{"formula": "Y6RhO12", "sg": "R-3", "xc": "ML-DFT-HSE06", "electronic permittivity": 5.50}